In place of calculations or measurements, all entries below give a machine-learned model's estimate of what the named method would yield. Some random noise has been added.

Within surrogate HSE06, the pair binding energy (energy of the isolated neutral defects minus that of the neutral pair) for substitutional Y on the Ge site immediately neighbouring Mg substituting for Si in SiGe, ordered as zinc blende (the real alloy is random) comes to about 2.1 eV.
Our surrogate r2SCAN estimate of the segregation energy per dopant atom for B on the Si sublattice at the junction of LaSi2 and SiGe(001) (remark: an idealized interface) is -0.1 eV.
When the vanadium-on-Si substitution next to the Ag interstitial in Si is treated with surrogate HSE06, the defect binding energy (pair and separate parts all uncharged, positive means bound) is 1.0 eV.
The neutral-state binding energy obtained with surrogate HSE06 for a complex of substitutional Te on the Se site and an adsorbed Ta atom at nearest-neighbour separation in monolayer MoSe2 is about 0.65 eV.
Using surrogate r2SCAN, we find that the segregation energy for a single Zn atom replacing Si at the interface between amorphous Al0.6Si0.4O1.7 and Si(001) (remark: an idealized interface; a learned potential made the glass) is 0.37 eV.
Based on surrogate HSE06, the defect binding energy (pair and separate parts all uncharged, positive means bound) for zinc-blende InP with a single Si atom replacing P sitting right next to a single N interstitial is estimated at 1.5 eV.
Estimated interfacial segregation energy for a single Zn interstitial located at the Si(001)/amorphous Mg0.8Al0.2O1.1 boundary (remark: an idealized interface; a learned potential made the glass) (surrogate r2SCAN): about -0.6 eV.
The surrogate HSE06 defect-defect binding energy for W at an interstitial site paired with one Re atom in place of a host Ge atom at nearest-neighbour distance in germanium (remark: all defects neutral) is 2.66 eV.
With exchange and correlation described by surrogate HSE06, the neutral-pair binding energy (positive when the pair is more stable than its separate neutral parts) for a defect pair in Si2N2O with a single N vacancy next to Ca substituting for Si is about 3.7 eV.
Question: For a film of Rh(111) on Ga2O3(100) (β-gallia structure) with Cr at 7.6 atoms per nm² at the interface (remark: this method failed a lab check: a work of adhesion's change between two substrates), what is the relaxed work of adhesion in surrogate r2SCAN+rVV10? Answer: 2.2 J/m2.
Estimated pair dissociation energy (energy needed to split the neutral pair into isolated neutral defects) for a complex of W occupying one Al site and Sb at a site normally held by Al at nearest-neighbour separation in wurtzite AlN (surrogate HSE06): -0.2 eV.
If you need the defect binding energy (pair and separate parts all uncharged, positive means bound) for the Cl-on-C substitution in the first coordination shell of an extra Pt atom between lattice sites in SiC (P63mc), surrogate HSE06 gives 2.5 eV.
